hexagonal Ba4Al6O12Te [P63/mcm, no. 193] / ML-r2SCAN+rVV10 / bulk over shear modulus: 2.0
Hf4Ta3 [P4/mcc] / ML-r²SCAN / bulk over shear modulus: 3.2
NaY2Th2TlSi12 [P1] / ML-r²SCAN / bulk over shear modulus: 1.9
hexagonal ScHfNi4Cu2 [P-6m2, no. 187] / ML-r²SCAN / bulk over shear modulus: 2.7
orthorhombic CaZnO2 [Pnma, no. 62] / ML-r²SCAN / bulk over shear modulus: 2.0
orthorhombic Sc4C2Sb [Cmcm, no. 63] / ML-r²SCAN / bulk over shear modulus: 1.5
La2Ni4Ga3Ti [C2/m] / ML-r²SCAN / bulk over shear modulus: 3.5
cubic Nd2Pb2O7 [Fd-3m, no. 227] / ML-r²SCAN / bulk over shear modulus: 2.2
trigonal Bi4SiTe7 [P-3m1, no. 164] / ML-r2SCAN+rVV10 / bulk over shear modulus: 1.5
orthorhombic Rh3AgPt4 [Pmmm, no. 47] / ML-r²SCAN / bulk over shear modulus: 2.5
orthorhombic LaMn4Sb2 [Cmmm, no. 65] / ML-r²SCAN / bulk over shear modulus: 2.2
Y2Sc2Si2N [I4/mmm] / ML-r²SCAN / bulk over shear modulus: 1.4